Surrogate-model predictions for materials that may not exist (not simulated directly).

Calculations on Fe₃Ni₁₁O₂₂Rh₃Zn₂ (Pnma) with ML-r²SCAN+U yield a Poisson ratio of 0.320.
Calculations on InGaSnF6 (P3m1) with ML-r²SCAN+rVV10 yield a Poisson ratio of 0.285.
With ML-r²SCAN, we obtain for Sc3NiAl3Sn2 (P-62m) a Poisson ratio of 0.243.
With ML-r²SCAN, we obtain for As₄NbRe (Cm) a Poisson ratio of 0.233.
With ML-r²SCAN, we obtain for K3NaB5C5 (C2/m) a Poisson ratio of 0.224.
With ML-r²SCAN+rVV10, we obtain for BiPtSr (P6̄m2) a Poisson ratio of 0.340.
With ML-r²SCAN, we obtain for HfMn4Al (F-43m) a Poisson ratio of 0.157.
Calculations on AlAu₂GaGe (P4/nmm) with ML-r²SCAN yield a Poisson ratio of 0.409.
With ML-r²SCAN, we obtain for Bi₂ScSi₂Y (Pmn2₁) a Poisson ratio of 0.246.
Calculations on Al₃CuLa₂Ni₄ (P4̄m2) with ML-r²SCAN yield a Poisson ratio of 0.412.
Calculations on YCo2Ni5P2Pt (Pm) with ML-r²SCAN yield a Poisson ratio of 0.319.
Calculations on Nb₇Pt (I4/mmm) with ML-r²SCAN yield a Poisson ratio of 0.348.
With ML-r²SCAN, we obtain for Hf₃S₂W₂ (C2/m) a Poisson ratio of 0.286.
With ML-r²SCAN+rVV10, we obtain for AgGeLa₃Se₇ (P6₃) a Poisson ratio of 0.283.
With ML-r²SCAN+rVV10, we obtain for ClHK₂O (P1) a Poisson ratio of 0.294.
Calculations on Cu₄Ni₄Sc₃ (I4̄3m) with ML-r²SCAN yield a Poisson ratio of 0.356.
With ML-r²SCAN+rVV10, we obtain for InNaSb₄ (C2) a Poisson ratio of 0.277.
With ML-r²SCAN+rVV10, we obtain for Ag₃FeIn₂Se₆ (C2) a Poisson ratio of 0.398.
With ML-r²SCAN, we obtain for Cu₂Ir₂MgRuY₃ (Amm2) a Poisson ratio of 0.338.
Calculations on Ir₂MnNi₂Pt₃ (P4̄m2) with ML-r²SCAN yield a Poisson ratio of 0.302.
With ML-r²SCAN, we obtain for N₂O₅Ta₆ (I4/mmm) a Poisson ratio of 0.272.
Calculations on Ga₂Hf₃V₃ (Pm3̄m) with ML-r²SCAN yield a Poisson ratio of 0.252.
With ML-r²SCAN, we obtain for BaCa₂CoIn (P4/nmm) a Poisson ratio of 0.275.
With ML-r²SCAN, we obtain for H₂LiNpO₄ (P2₁2₁2₁) a Poisson ratio of 0.279.
With ML-r²SCAN, we obtain for Pb₃Pd₇Ru₄Ti₅ (Pm) a Poisson ratio of 0.366.
Calculations on CaRh₇ (Fm3̄m) with ML-r²SCAN yield a Poisson ratio of 0.274.
With ML-r²SCAN, we obtain for Ba₂GaMnO₆ (Fm3̄m) a Poisson ratio of 0.274.
Calculations on As₂O₆Rh (C2/m) with ML-r²SCAN yield a Poisson ratio of 0.286.
Calculations on CrNi₅Sc₆ (Immm) with ML-r²SCAN yield a Poisson ratio of 0.301.
Calculations on Au₃B₆Co₁₆GeTi₆ (P321) with ML-r²SCAN yield a Poisson ratio of 0.284.
With ML-r²SCAN, we obtain for HfO (hafnium monoxide) (Pmmn) a Poisson ratio of 0.252.
Calculations on Ni₂PtSi₆ (Immm) with ML-r²SCAN yield a Poisson ratio of 0.366.